(100)-oriented monoclinic Sr₃Au₂Sn₂ surface (C2/m, No. 12) by ML-r2SCAN meta-GGA → S adsorption energy (r2SCAN) -2.36 eV
orthorhombic Na₅FeO₄ (Pbca, No. 61) by ML-HSE06 hybrid DFT → electronic part of the relative permittivity (εel) 2.79
(001)-oriented monoclinic Ba₄SbN₄ surface (C2, No. 5) by ML-r2SCAN meta-GGA → WF 2.04 eV
cubic CaSi (Pm3̄m, No. 221) by ML-r2SCAN meta-GGA → electron-phonon resistivity at 300 K 30.8 μΩ cm
Cs2PtZn (P-3m1), (0001) surface by ML-r2SCAN meta-GGA → OOH adsorption energy (r2SCAN) 2.19 eV
tetragonal Zr₂Al (I4/mmm, No. 139) by ML-r2SCAN meta-GGA → electron-phonon resistivity at 300 K 37.5 μΩ cm
LaPd₅ contact on AlGaSb₂(110) by ML-r2SCAN meta-GGA → interface energy E_int -0.54 J/m²
Y3ScO6 (R-3), neutral Y vacancy, Y-rich by ML-r2SCAN meta-GGA → energy of formation 14.07 eV
amorphous Al41Si35B24 oxide by ML-r2SCAN meta-GGA (remark: a learned potential made the glass) → total dielectric constant (electronic + ionic) 5.09
tetragonal CuMg₃₂V₇O₄₀ (P4/m, No. 83) by ML-HSE06 hybrid DFT → electronic part of the relative permittivity (εel) 3.51
Hf14ZrAsMo32 (C2/m) by ML-r2SCAN meta-GGA → G 85 GPa
(301̄)-oriented monoclinic Gd₁₂La₃TiO₂₈ surface (C2/m, No. 12) by ML-r2SCAN meta-GGA → ionization potential (IP) 5.44 eV
La₀.₅Y₀.₅Sc₀.₇₅Lu₀.₂₅O₃/CaZrO₃, (001) orientation, at the in-plane lattice constant of LaInO₃ by an ML model of a dielectric-dependent hybrid+SOC (remark: this method failed a lab check) → Ec(CaZrO₃) - Ec(La₀.₅Y₀.₅Sc₀.₇₅Lu₀.₂₅O₃) -0.84 eV
orthorhombic PtGeO₄ (Pmn2₁, No. 31) by ML-r2SCAN meta-GGA → direction-averaged phonon thermal conductivity of the isotopically pure crystal at 300 K from the Boltzmann transport equation with r2SCAN 37 W/mK
Y₂Au contact on GaP(001) by ML-r2SCAN meta-GGA → interface energy E_int -1.36 J/m²
hexagonal MgZn₃TiB₃P₃O₁₈ (P6̄c2, No. 188) by ML-r²SCAN, quasi-harmonic to first order → αV/3 at 300 K (r2SCAN) 2.7 10⁻⁶/K
hexagonal Ti₅MoN₆ (P6̄2m, No. 189) by ML-r2SCAN meta-GGA → electron-phonon resistivity at 300 K 36.3 μΩ cm
F-43m SiC(110) on P63mc ZnO(11-20) by ML-r²SCAN+rVV10 (remark: this method failed a lab check) → interface separation energy 2.92 J/m²
Ga₀.₀₆₂₅Al₀.₉₃₇₅Sb/CdSe, (001) orientation, at the in-plane lattice constant of GaSb by ML-HSE06+SOC (remark: this method failed a lab check) → Ec(CdSe) - Ec(Al₀.₉₃₇₅Ga₀.₀₆₂₅Sb) -1.25 eV
(101)-oriented monoclinic La₂GeRuO₈ surface (C2, No. 5) by ML-r2SCAN meta-GGA → ionization potential (IP) 5.67 eV
monoclinic Tl₈HgO₄ (C2/m, No. 12) by ML-r²SCAN+rVV10 → predicted E_gap 0.06 eV
Sn impurity in W at T = 450 K by ML-r2SCAN meta-GGA → free energy change per solute atom on segregation from the bulk to grain boundaries -1.55 eV
rhombohedral W₂Si₃As₃SeS₃ (R3, No. 146), Ni-for-W substitution (NiW) by ML-r²SCAN with HSE06 band edges (remark: further charges may be stable) → (0/+) donor level above the valence band 0.19 eV
orthorhombic ZnCrSiGe (Cmmm, No. 65) by ML-r2SCAN meta-GGA → K0 97 GPa